MoZr2VN4 in P63/mmc, #194
functional: ML-r²SCAN
E(lowest non-FM order) − E(FM): -62 meV per magnetic atom

Fe4Y3In4 in Immm
functional: ML-r²SCAN
reflectivity for light of wavelength 450 nm: 50.5 %

Mn8CTe3As3 in R-3m, #166
functional: ML-r²SCAN
imaginary permittivity ε″ at 633 nm: 14.9

RbCeGeS4 in P21/m, #11
functional: ML-r2SCAN+rVV10 shifted to the HSE06 gap
threshold energy for direct absorption of 1 per micrometer: 3.22 eV

CaIn2H8 in C2/m, #12
functional: ML-r2SCAN shifted to the HSE06 gap
static electronic birefringence: 0.079

CaLaPd2 in Amm2
functional: ML-r²SCAN
imaginary dielectric function ε2 (interband only) at 2 eV: 14.3

Mn8Ga3Co12Si in Pmm2
functional: ML-r²SCAN
lowest bulk plasmon energy: 17.6 eV

Ni3PtMg4 in P4/mmm, #123
functional: ML-r²SCAN
R at the reflectance dip: 46.0 %